A machine-learned model estimated all of the following values to approximate the stated functional; they are not calculations or measurements. Some random noise has been added.

Using ML-predicted HSE06, we find that the defect-pair binding energy for a complex of a single vanadium atom replacing Ge and a single Y atom replacing Si at nearest-neighbour separation in SiGe (remark: all defects neutral) is 3.4 eV.
Entry for interstitial N where V5Si3 meets SiGe(110) (remark: an idealized interface): ML-predicted r2SCAN dopant segregation energy (positive if the dopant prefers the semiconductor interior to every interface site) = -2.1 eV.
The entry for an extra Cu atom between lattice sites where amorphous Mg0.8Al0.2O1.1 meets Si(001) (remark: an idealized interface; a learned potential made the glass) records the ML-predicted r2SCAN segregation energy per atom (most stable interface position minus a position inside the semiconductor) as about -0.4 eV.
The ML-predicted HSE06 number for the binding energy (energy released when two neutral defects form a neutral pair) of P on the Ge sublattice with As occupying one Ge site as its nearest neighbour in germanium is 0.76 eV.
In the ML-predicted HSE06 description of a complex of the S interstitial and Ta substituting for Si at nearest-neighbour separation in SiGe, ordered as zinc blende (the real alloy is random), the neutral-pair binding energy (positive when the pair is more stable than its separate neutral parts) is 2.4 eV.
Question: For the Ru interstitial at an interface site in the amorphous Y2O3/SiGe(001) stack (remark: an idealized interface; a learned potential made the glass), what is the interface segregation energy (referenced to the dopant inside the semiconductor, negative if the best interface site attracts it) in ML-predicted r2SCAN? Answer: about -0.9 eV.
For the 1NN complex of Nb at a site normally held by Si with one Ca atom in place of a host Si atom in silicon, ML-predicted HSE06 gives the defect binding energy (pair and separate parts all uncharged, positive means bound) as 3.3 eV.
If ML-predicted r2SCAN is used for the VRh/Ge(001) interface with the Hf_i defect (remark: an idealized interface), the resulting segregation energy (minimum dopant energy over interface sites minus its energy within the semiconductor) is -3.23 eV.
Using ML-predicted r2SCAN, we find that the bulk-to-interface transfer energy (dopant energy at the best interface site minus that in the semiconductor) for the S interstitial at the HfRh (relaxed from COD 1522742)/Si(001) interface (remark: an idealized interface) is -2.76 eV.
